Crystal, Method, Remark, Shift in threshold voltage [V]
"amorphous SiO2/HfO2 with an oxide layer of 50% Ga and 50% Ce, at 10.9×10¹⁴ cations/cm²", ML-DFT-r2SCAN, a learned potential made the glass; this method failed a lab check; the HfO2 is largely crystalline, -0.281
amorphous SiO2/HfO2 gate stack with 75% Ta–25% W oxide dipole layer, ML-DFT-r2SCAN, a learned potential made the glass; this method failed a lab check; the HfO2 is largely crystalline, -0.226
a-SiO2/PbO_x/a-HfO2, ML-DFT-r2SCAN, a learned potential made the glass; this method failed a lab check; the HfO2 is largely crystalline, -0.914
amorphous SiO2/HfO2 gate stack with 75% Gd–25% Lu oxide dipole layer, ML-DFT-r2SCAN, a learned potential made the glass; this method failed a lab check; the HfO2 is largely crystalline, -0.395
amorphous SiO2/HfO2 gate stack with 10.9×10¹⁴ cations/cm² in its UO_x dipole layer, ML-DFT-r2SCAN, a learned potential made the glass; this method failed a lab check; the HfO2 is largely crystalline, -0.257
amorphous SiO2/HfO2 gate stack with 50% In–50% W oxide dipole layer, ML-DFT-r2SCAN, a learned potential made the glass; this method failed a lab check; the HfO2 is largely crystalline, -0.205
amorphous SiO2/HfO2 with an oxide layer of 75% In and 25% Al, ML-DFT-r2SCAN, a learned potential made the glass; this method failed a lab check; the HfO2 is largely crystalline, -0.096
amorphous SiO2/HfO2 with an oxide layer of 50% In and 50% Ga, ML-DFT-r2SCAN, a learned potential made the glass; this method failed a lab check; the HfO2 is largely crystalline, -0.038
amorphous SiO2/HfO2 gate stack with 75% Ge–25% Eu oxide dipole layer, ML-DFT-r2SCAN, a learned potential made the glass; this method failed a lab check; the HfO2 is largely crystalline, -0.176
amorphous SiO2/HfO2 gate stack with 50% Nb–50% Tm oxide dipole layer, ML-DFT-r2SCAN, a learned potential made the glass; this method failed a lab check; the HfO2 is largely crystalline, -0.078
amorphous SiO2/HfO2 with an oxide layer of 50% V and 50% Ge, ML-DFT-r2SCAN, a learned potential made the glass; this method failed a lab check; the HfO2 is largely crystalline, -0.169
"amorphous SiO2/HfO2 with a mixed-oxide dipole layer (50% Be, 50% Ta, 10.9×10¹⁴ cations/cm²)", ML-DFT-r2SCAN, a learned potential made the glass; this method failed a lab check; the HfO2 is largely crystalline, 0.017